Machine-learning estimates, not calculations

When a B27-TiB(001)/cubic SrSe(100) stack is calculated with ML-predicted r2SCAN+rVV10 (remark: this method failed a lab check: work of separation), the work of separation is 1.28 J/m².
When R-3m CdCl2(0001) on P63mc PbI2(0001) is calculated with ML-predicted r2SCAN+rVV10, the work of separation is 0.17 J/m².
When P6222 NbSi2(0001) on I4/mcm Hf2Si(101) is calculated with ML-predicted r2SCAN+rVV10, the work of separation is 3.63 J/m².
When Fd-3m LaRu2(111) on I4/mmm TiAl3(001) is calculated with ML-predicted r2SCAN+rVV10, the work of separation is 2.87 J/m².
When a tetragonal TiAl3(112)/monoclinic LaTaO4(001) stack is calculated with ML-predicted r2SCAN+rVV10 (remark: this method failed a lab check: work of separation), the work of separation is 0.87 J/m².
We ran ML-predicted r2SCAN+rVV10 on P-3m1 CaCd2Sb2(0001) on I-42d CuInS2(110) and found that its work of separation is 0.69 J/m².
We ran ML-predicted r2SCAN+rVV10 on Cmcm HfGe2(010) on Im-3 IrAs3(100) (remark: this method failed a lab check: work of separation) and found that its work of separation is 2.06 J/m².
When a monoclinic TaAs2(20-1)/rhombohedral KNdTe2(10-14) stack is calculated with ML-predicted r2SCAN+rVV10 (remark: this method failed a lab check: work of separation), the work of separation is 0.69 J/m².
We ran ML-predicted r2SCAN+rVV10 on a tetragonal Cu2ZnGeSe4(001)/perovskite NdScO3(101) stack and found that its work of separation is 1.14 J/m².
When an AlB2-type YSi2(10-11)/1T-PtTe2(0001) stack is calculated with ML-predicted r2SCAN+rVV10, the work of separation is 0.67 J/m².
When a γ′-Cu3Al(100)/cubic Co2MnSi(111) stack is calculated with ML-predicted r2SCAN+rVV10, the work of separation is 3.48 J/m².
We ran ML-predicted r2SCAN+rVV10 on a hexagonal MoC(10-10)/monoclinic SrAl4O7(100) stack (remark: this method failed a lab check: work of separation) and found that its work of separation is 0.64 J/m².
When C2/c Cu6Sn5(001) on Pm-3m LaAlO3(110) is calculated with ML-predicted r2SCAN+rVV10 (remark: this method failed a lab check: work of separation), the work of separation is 0.99 J/m².
We ran ML-predicted r2SCAN+rVV10 on Fm-3m HfN(100) on I41/a SrZnF4(001) (remark: this method failed a lab check: work of separation) and found that its work of separation is 1.81 J/m².
When a cubic NaCl(100)/orthorhombic BaCeO3(010) stack is calculated with ML-predicted r2SCAN+rVV10, the work of separation is 0.51 J/m².
We ran ML-predicted r2SCAN+rVV10 on a L12 VRh3(100)/L12 ScRh3(100) stack and found that its work of separation is 6.56 J/m².